{"formula": "AlSb (001)–ScNiGa₂ interface", "xc": "ML-r2SCAN meta-GGA", "interface energy per unit area [J/m2]": 0.68}
{"formula": "non-crystalline B₁₆Fe₄₈Ni₁₆Si₂₀", "xc": "ML-r2SCAN meta-GGA", "remark": "a learned potential made the glass", "mass per unit volume [g/cc]": 6.86}
{"formula": "TiMnNiAl", "sg": "No. 216", "xc": "ML-r2SCAN meta-GGA", "modulus of rigidity (G) [GPa]": 125}
{"formula": "BaNaLiTaS₄", "sg": "No. 194", "xc": "ML-r2SCAN+rVV10", "estimated electronic band gap [eV]": 0.00}
{"formula": "Sb₂S₃ (100) (Pnma) contacted by Hf₂S (0001) (P6₃/mmc)", "xc": "ML-r2SCAN+rVV10 with HSE06 band edges", "remark": "this method failed a lab check", "Schottky barrier height for electrons [eV]": 0.81}
{"formula": "glassy Te₀.₇₇Si₀.₂₃O₂", "xc": "ML-r2SCAN with HSE06's shift", "remark": "a learned potential made the glass; this method failed a lab check", "estimated E_g (Tauc) [eV]": 3.65}
{"formula": "Ca₃Al₂P₄ (101̄)", "sg": "No. 15", "xc": "ML-r2SCAN+rVV10", "ionization energy [eV]": 4.35}
{"formula": "(ZnO)0.877(In2O3)0.07(SnO2)0.053 glass", "xc": "ML-r2SCAN+rVV10", "remark": "a learned potential made the glass", "E_form [eV/atom]": -1.59}
{"formula": "ThSn (111)", "sg": "No. 63", "xc": "ML-r2SCAN meta-GGA", "work function Φ [eV]": 3.70}
{"formula": "Ca₂NiB₆O₁₂", "sg": "No. 148", "xc": "ML-r2SCAN meta-GGA", "ion-clamped dielectric constant": 2.92}
{"formula": "R-3c AlF3(01-12) on Pm-3m LaAlO3(110)", "xc": "ML-r2SCAN+rVV10 with HSE06 band edges", "E_v(AlF₃) - E_v(LaAlO₃) [eV]": -3.39}
{"formula": "interface of Sn₀.₁₂₅Ge₀.₈₇₅ with In₀.₀₆₂₅Al₀.₃₁₂₅Ga₀.₆₂₅As₀.₈₇₅P₀.₁₂₅ on Si₀.₂₅Ge₀.₇₅(001)", "xc": "ML-HSE06 with spin–orbit coupling", "remark": "this method failed a lab check", "E_c(In₀.₀₆₂₅Al₀.₃₁₂₅Ga₀.₆₂₅As₀.₈₇₅P₀.₁₂₅) - E_c(Ge₀.₈₇₅Sn₀.₁₂₅) [eV]": 0.29}
{"formula": "Sn dissolved in Co (hcp) at 450 K", "xc": "ML-r2SCAN meta-GGA", "free energy of grain boundary segregation [eV]": -0.58}
{"formula": "RhTe₂/SnS monolayer", "xc": "ML-r2SCAN+rVV10 with HSE06 band edges", "remark": "this method failed a lab check", "Schottky barrier height for electrons [eV]": 1.53}
{"formula": "La₂MgPt₂Al₃", "sg": "No. 8", "xc": "ML-r2SCAN meta-GGA", "modulus of rigidity (G) [GPa]": 38.1}
{"formula": "Y2Mg4Mn3V3Sn8", "sg": "Pmn21", "xc": "ML-r2SCAN meta-GGA", "formation enthalpy [eV/atom]": -0.30}
{"formula": "Sr₄ZnGa₂Ag₂Ge₅ (001)", "sg": "No. 11", "xc": "ML-r2SCAN meta-GGA", "work function Φ [eV]": 3.18}
{"formula": "film of Ga₂Te₅ (100) (I4/m) on Ca₅P₃O₁₂F (0001) (P6₃/m)", "xc": "ML-r2SCAN+rVV10 with HSE06 band edges", "E_v(Ga₂Te₅) - E_v(Ca₅P₃O₁₂F) [eV]": 1.46}
{"formula": "Sc₂Cu₂Bi (211)", "sg": "No. 127", "xc": "ML-r2SCAN meta-GGA", "adsorption energy E_ads of H at the r2SCAN level [eV]": -0.90}
{"formula": "a-Lu₀.₇In₀.₃O₁.₀₉P₀.₂₇/GaN interface", "xc": "ML-r2SCAN with hybrid band edges", "remark": "a learned potential made the glass; this method failed a lab check", "E_c(Lu₀.₇In₀.₃O₁.₀₉P₀.₂₇) - E_c(GaN) [eV]": 0.29}
{"formula": "YNMO", "sg": "No. 14", "xc": "ML-r2SCAN+U", "remark": "without LO-TO splitting", "top zone-centre optical mode [cm-1]": 643}
{"formula": "C32H20Br4Cu2N2O8", "sg": "C2/m", "xc": "ML-r2SCAN+rVV10", "modulus of rigidity (G) [GPa]": 6.4}
{"formula": "SrPdNi (001)", "sg": "No. 74", "xc": "ML-r2SCAN meta-GGA", "work function Φ [eV]": 2.80}
{"formula": "Co₂₀Ga₃B₆", "sg": "No. 225", "case": "v_B⁰ defect, B-rich", "xc": "ML-r2SCAN meta-GGA", "formation energy [eV]": 1.46}